Crystal & Theory & Remark & n-SBH [eV] \\
\hline
BePd on an AlGaN2(0001) substrate & ML-r²SCAN with HSE06 band edges & this method failed a lab check & 1.66 \\